- Ag2HgO4 (No. 2): ML-r²SCAN r2SCAN-calculated ε_inf 10
- Pb3Ta4O13 (No. 160): ML-r²SCAN ε_∞ 5.6
- Al6Ge3Pd2C3O25 (No. 2): ML-r²SCAN ε_∞ 4.1
- Gd2Mo3O12 (Pba2): ML-HSE ε_∞ 3.1
- K2CuCl4 (Pnma): ML-HSE ε_∞ 2.6
- Mg2Pb2As3P (No. 5): ML-r²SCAN r2SCAN-calculated ε_inf 13
- FeGdF5 (C2/c): ML-HSE06, on the structure from r²SCAN+U ε_∞ 2.2
- ZnGa2SiN4 (No. 82): ML-r²SCAN r2SCAN-calculated ε_inf 5.1
- YAl9N10 (P3m1): ML-r²SCAN ε_∞ 4.6
- BaCN2 (No. 35): ML-r²SCAN ε_∞ 3.3
- V2Ag3P4Au3O18 (Cm): ML-r²SCAN+U and HSE06 ε_∞ 3.9
- Sr3Hf2O7 (No. 139): ML-r²SCAN ε_∞ 3.9
- Cs4Li4CrMo3O16 (No. 2): ML-r²SCAN and r²SCAN+rVV10 ε_∞ 2.7
- K2Nb3SbO11 (No. 167): ML-r²SCAN and HSE06 ε_∞ 4.4
- GeRuSe (Pmn21): ML-r²SCAN r2SCAN-calculated ε_inf 19
- Ca3SeF4 (No. 166): ML-HSE06, on the structure from r²SCAN+U ε_∞ 3.1
- C16H12N2O2 (No. 2): ML-r²SCAN ε_∞ 3.3
- InAlS3 (No. 36): ML-r²SCAN r2SCAN-calculated ε_inf 5.7
- K6MgBr8 (No. 139): ML-r²SCAN r2SCAN-calculated ε_inf 2.5
- Sc2S3 (No. 220): ML-r²SCAN r2SCAN-calculated ε_inf 8
- Fe3OF7 (Cc): ML-r²SCAN+U and HSE06 ε_∞ 2.8
- cubic double perovskite Ba2BiSbO6: ML-HSE ε_∞ 4.6
- HoTaO4 (No. 4): ML-r²SCANh ε_∞ 4.4
- Al17O21N3 (No. 1): ML-r²SCAN r2SCAN-calculated ε_inf 3.1
- GaSb3O6 (P213): ML-HSE ε_∞ 4.2
- BaCdTe2 (No. 156): ML-r²SCAN r2SCAN-calculated ε_inf 6.6
- TiGe4Te5 (No. 8): ML-HSE ε_∞ 32
- Rb4LiPu4Au3S12 (No. 14): ML-r²SCAN ε_∞ 6.9
- PNb3O6 (No. 167): ML-r²SCANh ε_∞ 8
- CsIn3F10 (Pmma): ML-HSE ε_∞ 2.2
- SrZn2P2 (No. 164): ML-r²SCAN ε_∞ 10
- Cs2CoBr4 (No. 62): ML-r²SCAN r2SCAN-calculated ε_inf 3.0